Estimates from a network trained on simulations for possibly hypothetical materials

crystal & symmetry & method & result \\
\hline
N$_{6}$NdTb$_{4}$(130) surface & No. 63 & ML-RPBE & adsorption energy of O by RPBE -0.12 eV \\
O$_{6}$PbPt$_{2}$Sr(20-1) surface & No. 11 & an ML model of the study of adsorption in HSE06 (starting from r²SCAN+rVV10's structures) & adsorption energy of CO by HSE06 -1.05 eV \\
Ir$_{2}$NiRu(102) surface & No. 123 & ML-RPBE & adsorption energy of OH by RPBE 0.20 eV \\
CoIr$_{3}$Mn$_{4}$Sn$_{16}$(121) surface & No. 71 & ML-RPBE & adsorption energy of N by RPBE 0.55 eV \\